Rough figures, taken from calculations and perturbed at random

When Sn on Hf's site next to Zr on Hf's site in monoclinic HfO2 (space group P21/c) is calculated with approximate HSE06 hybrid DFT, the E_bind (energy released on pairing) for Fermi level at the host's own trapped hole's level is -0.07 eV.

We ran approximate HSE06 hybrid DFT on a pair made of Mg on the Al site and Ti on the Al site in alpha-Al2O3 (space group R-3c, rhombohedral) and found that its (-/2-) double acceptor level above the valence band is 7.23 eV.

We ran approximate HSE06 hybrid DFT on a pair made of Ge on the Ga site and a native N interstitial in wurtzite GaN (space group P63mc, hexagonal) and found that its (+/0) donor level above the valence band is 2.2 eV.

When F on O's site next to N on O's site in HfSiO4 (space group I41/amd) is calculated with approximate HSE06 hybrid DFT, the E_bind (energy released on pairing) for F_O (q = +1) + N_O (q = 0) → (F_O–N_O) (q = +1) is 0.35 eV.

We ran approximate HSE06 hybrid DFT on Mg on Si's site next to interstitial C in 4H-SiC (space group P63mc) (remark: Mg_Si–C_i(+2) can rearrange into a lower defect; Mg_Si–C_i can rearrange into a lower defect) and found that its (2+/+) double donor level above the valence band is 0.36 eV.

When a pair made of Zr on the Si site and a Si monovacancy in alpha-quartz SiO2 is calculated with approximate HSE06 hybrid DFT (remark: Zr_Si–v_Si can rearrange into a lower defect), the E_bind (energy released on pairing) for Zr_Si (q = 0) + V_Si (q = 0) → (Zr_Si–V_Si) (q = 0) is 3.03 eV.

We ran approximate HSE06 hybrid DFT on Mg on the Si site in β-Si3N4 (space group P63/m, hexagonal) and found that its (-/2-) double acceptor level above the valence band is 0.93 eV.

We ran approximate HSE06 hybrid DFT on Se on P's site next to Si on In's site in zinc-blende InP (space group F-43m) and found that its E_bind (energy released on pairing) for neutral pair from neutral constituents is -0.29 eV.

We ran approximate HSE06 hybrid DFT on a pair made of Y on the Al site and Zr on the Al site in wurtzite AlN (space group P63mc, hexagonal) and found that its E_bind (energy released on pairing) for Y_Al (q = 0) + Zr_Al (q = 0) → (Y_Al–Zr_Al) (q = 0) is 0.12 eV.

We ran approximate HSE06 hybrid DFT on N on Te's site next to N on Te's site in ZnTe (space group F-43m) (remark: a lower state of N_Te–N_Te(-1) may be missing) and found that its E_bind (energy released on pairing) for neutral pair from neutral constituents is -0.09 eV.

When N on O's site next to Ti on Hf's site in HfZrO4 (space group Pc) (an ordered alloy) is calculated with approximate HSE06 hybrid DFT, the E_bind (energy released on pairing) for N_O (q = +3) + Ti_Hf (q = 0) → (N_O–Ti_Hf) (q = +3) is 1.3 eV.

We ran approximate HSE06 hybrid DFT on a pair made of Al on the Zn site and Cl on the S site in sphalerite (ZnS) (remark: Al_Zn–Cl_S(+2) is lower with its parts further apart; the host may rearrange around Al_Zn–Cl_S(0)) and found that its (2+/0) transition level above the valence band is 2.74 eV.